Surrogate-model predictions

crystal	theory	remark	work of separation [J/m²]
R-3m LiRhO2(0001) on R-3m MgB9N(0001)	ML-predicted r²SCAN+rVV10	-	0.82
TiSi2(001) (Fddd)/NaH(100)	ML-predicted r²SCAN+rVV10	this method failed a lab check: work of separation	0.79
CaCd2Sb2(10-11)/TiO2(100) (P4_2/mnm)	ML-predicted r²SCAN+rVV10	-	0.61
CaBr2(010)/GeSe(100)	ML-predicted r²SCAN+rVV10	-	0.18
C2/c Cu6Sn5(100) on Fm-3m Co2MnGe(110)	ML-predicted r²SCAN+rVV10	-	2.58
Gd2BiO2(001)/VRh3(110)	ML-predicted r²SCAN+rVV10	-	3.24
tetragonal GeO2(100)/SrS2(112)	ML-predicted r²SCAN+rVV10	-	0.82
FePt(101)/CoAl(100)	ML-predicted r²SCAN+rVV10	-	4.44
P21/c SrNb2O6(011) on R-3m LaCuO2(01-12)	ML-predicted r²SCAN+rVV10	-	1.03
CoPt(101)/YN(100)	ML-predicted r²SCAN+rVV10	this method failed a lab check: work of separation	1.61
P63/mmc Ti2AlC(0001) on P-31m Ta2N(10-10)	ML-predicted r²SCAN+rVV10	-	4.23
cubic TaN(100)/TbZn(100)	ML-predicted r²SCAN+rVV10	-	2.82
YZn(110)/CuAl(001)	ML-predicted r²SCAN+rVV10	-	2.76
ZrTe(10-10)/BaSb2O6(10-12)	ML-predicted r²SCAN+rVV10	this method failed a lab check: work of separation	0.68
fcc Co(100)/Rb2CaH4(001)	ML-predicted r²SCAN+rVV10	this method failed a lab check: work of separation	0.66
V2AlC(0001)/Ti2GaN(0001)	ML-predicted r²SCAN+rVV10	-	5.56
Au(100)/Co2FeAl(111)	ML-predicted r²SCAN+rVV10	-	3.26
Cu(110)/SrMoO4(001)	ML-predicted r²SCAN+rVV10	this method failed a lab check: work of separation	0.75
ZrGeO4(001)/Ba2ZnAs2(010)	ML-predicted r²SCAN+rVV10	-	0.76
Fm-3m VN(100) on Pa-3 PtAs2(100)	ML-predicted r²SCAN+rVV10	this method failed a lab check: work of separation	1.82
P42/nmc Nb4O5(101) on R-3m KHoS2(0001)	ML-predicted r²SCAN+rVV10	this method failed a lab check: work of separation	0.87
cubic HfO2(110)/Cu3TaTe4(110)	ML-predicted r²SCAN+rVV10	-	0.79
orthorhombic SrZrO3(010)/BaS(100)	ML-predicted r²SCAN+rVV10	-	0.72
Co(0001) on SrMoO3(110) (cubic perovskite structure)	ML-predicted r²SCAN+rVV10	this method has passed no lab check, and failed one on pairs that react	2.04
Os(0001) coating on SrF2(111)	ML-predicted r²SCAN+rVV10	this method failed a lab check: a work of adhesion's change between two substrates	0.56
P6/mmm SrAg5(0001) on P63/mmc WS2(0001)	ML-predicted r²SCAN+rVV10	this method failed a lab check: work of separation	0.85
P6/mmm TaB2(10-11) on I41/amd Mo2N(100)	ML-predicted r²SCAN+rVV10	-	3.11
Ta2AlC(0001)/Ba2TiSi2O8(110)	ML-predicted r²SCAN+rVV10	this method failed a lab check: work of separation	2.35
KCl(100)/SiC(110) (F-43m)	ML-predicted r²SCAN+rVV10	-	0.65
Al(001) on Ti-ended Ti5Si3(10−11) (Mn5Si3 structure)	ML-predicted r²SCAN+rVV10	this method has passed no lab check, and failed one on pairs that react	3.05
B2O3(01-11)/TiCoSb(110)	ML-predicted r²SCAN+rVV10	-	0.45
CuSe2(010)/Rb2PtS2(001)	ML-predicted r²SCAN+rVV10	this method failed a lab check: work of separation	0.4